Surrogate-model predictions

Compound, Functional, Remark, Work of separation [J m-2]
CaGeN2 (110) [I-42d] on a KBr (100) [Fm-3m] substrate, ML-predicted r2SCAN+rVV10, -, 0.4
Au (100) [Fm-3m] on a CrSb (10-10) [P63/mmc] substrate, ML-predicted r2SCAN+rVV10, -, 1.9
Ta2Si (101) [I4/mcm] on an In4Se3 (010) [Pnnm] substrate, ML-predicted r2SCAN+rVV10, this method failed a lab check: work of separation, 1.6
Zr2Ni (211) [I4/mcm] on a ZrIr3 (100) [Pm-3m] substrate, ML-predicted r2SCAN+rVV10, -, 5.8
I4/m Nb5Te4(110) on Fm-3m TiN(100), ML-predicted r2SCAN+rVV10, -, 0.8
AgInS2 (110) [I-42d] on a ScN (100) [Fm-3m] substrate, ML-predicted r2SCAN+rVV10, -, 0.6
ZrO2 (210) [Pca21] on a CaNb2O6 (100) [Pbcn] substrate, ML-predicted r2SCAN+rVV10, -, 1.6
CuAu(101) on SiO2(001) (α-cristobalite structure), ML-predicted r2SCAN+rVV10, this method failed a lab check: a work of adhesion's change between two substrates, 1.4
Im-3m Fe(100) on Pm-3m BaSnO3(110), ML-predicted r2SCAN+rVV10, this method failed a lab check: work of separation, 2.2
NbAs (001) [I41md] on a TiB (210) [Pnma] substrate, ML-predicted r2SCAN+rVV10, -, 4.3
CuAl (001) [C2/m] on a CoSi2 (111) [Fm-3m] substrate, ML-predicted r2SCAN+rVV10, -, 2.5
Ti (10-11) [P63/mmc] on a Lu (0001) [P63/mmc] substrate, ML-predicted r2SCAN+rVV10, -, 3.2
Sc3InN (100) [Pm-3m] on a Cr2O3 (10-11) [R-3c] substrate, ML-predicted r2SCAN+rVV10, this method failed a lab check: work of separation, 3.8
Ru (0001) [P63/mmc] on a WS2 (0001) [P63/mmc] substrate, ML-predicted r2SCAN+rVV10, this method failed a lab check: work of separation, 1.5
Nb2B3 (010) [Cmcm] on a CuNbO3 (110) [C2/m] substrate, ML-predicted r2SCAN+rVV10, this method failed a lab check: work of separation, 2.8
Bi3Se4 (0001) [R-3m] on a ThN (100) [Fm-3m] substrate, ML-predicted r2SCAN+rVV10, -, 1.9